Estimates, from a fitted model

For each compound: ML-estimated formation enthalpy [eV/at.]; ML-estimated melting point [kelvin]; ML-estimated bulk modulus [GPa]; ML-estimated Debye temperature [K]; ML-estimated thermal conductivity [W/(cm K)]
GdY3 is -0.09 1572 39.9 211 0.088
Li3Pb2 is -0.34 806 29.2 179 0.196
TiPb2 is -0.13 1065 70 178 0.103
VNO (I-42d, No. 122) is -1.53 1386 100 504 0.093
Mn2Cd4WO8 is -1.71 1591 134 331 0.0216
InO2 (Fm-3m, No. 225) is -1.46 1731 194 409 0.119
Fd-3m Lu2Ru2O7 is -2.46 2028 205 449 0.0358
Ca0.02Fe0.98Mn1.9O4 is -1.93 1688 158 492 0.0493
CsTaN2O4 is -1.54 953 40.4 229 0.0129
SrBr2O6 is -0.82 776 31.9 257 0.0163
Ga4Sn is -0.03 394 56 221 0.466
FeH8AsO8 is -1.19 570 45.4 421 0.0194
WH8S8 is -0.24 416 9.9 193 0.0192
TlMgN3O6 is -0.78 650 35.0 268 0.0168
Lu3Ru4 is -0.42 1909 148 269 0.389
Ge3Sb is 0.02 662 54 250 0.139
Cs3PbCl5 is -1.92 870 12.0 124 0.00353
Y4Co23Ga6 is -0.28 1470 132 351 0.157
ErCu3S3 is -1.02 1422 80 289 0.0125
WBe2 is -0.25 2434 231 586 0.414
Sr3BaBr6Cl2 is -2.61 999 29.5 186 0.0063
PtIr7 is 0.03 2470 339 366 0.98
La2Ho2Cr2S9 is -1.89 1748 83 320 0.0113
Ho2Se3 (holmium(III) selenide) is -2.10 1940 60 228 0.0198